Surrogate-model predictions (not simulated directly):

When the (101) face of GaReRuW (space group #121) is calculated with ML-r2SCAN meta-GGA, the work function φ is 4.69 eV.

When the (10-12) face of Ta3Ti2VBi4As2 (space group #164) is calculated with ML-r2SCAN meta-GGA, the work function φ is 4.21 eV.

We ran ML-r2SCAN meta-GGA on the (210) face of FeOs (space group #221) and found that its work function φ is 4.63 eV.

When the (10-12) face of Zr3Ru3Ge2B (space group #189) is calculated with ML-r2SCAN meta-GGA, the work function φ is 3.91 eV.

We ran ML-r2SCAN meta-GGA on the (100) surface of SrSi4 (space group I4/mmm) and found that its work function φ is 3.69 eV.

We ran ML-r2SCAN+rVV10 on the (001) face of Hf2ZrSb3 (space group #115) and found that its work function φ is 4.88 eV.

We ran ML-r2SCAN+rVV10 on the (20-1) surface of Cu2Te2S (space group C2/m) and found that its work function φ is 4.94 eV.

We ran ML-r2SCAN meta-GGA on the (11-20) face of Ru6PdP4 (space group #187) and found that its work function φ is 4.68 eV.

When the (110) face of BeThN (space group #63) is calculated with ML-r2SCAN meta-GGA, the work function φ is 2.77 eV.

We ran ML-r2SCAN meta-GGA on the (21-37) face of Ag6Ge (space group #166) and found that its work function φ is 4.39 eV.

When the (100) face of Zr4N5 (space group #2) is calculated with ML-r2SCAN meta-GGA, the work function φ is 2.83 eV.

We ran ML-r2SCAN meta-GGA on the (121) face of Sc4Ga3Ge (space group #25) and found that its work function φ is 4.04 eV.

We ran ML-r2SCAN meta-GGA on the (01-18) face of Sr3Y2Si3 (space group #166) and found that its work function φ is 2.82 eV.

When the (001) face of Ta2Pt2W2C3 (space group #11) is calculated with ML-r2SCAN meta-GGA, the work function φ is 4.92 eV.

We ran ML-r2SCAN meta-GGA on the (110) face of ZrPt7 (space group #225) and found that its work function φ is 4.99 eV.

We ran ML-r2SCAN meta-GGA on the (001) surface of LaRhAsN (space group P4/nmm) and found that its work function φ is 2.31 eV.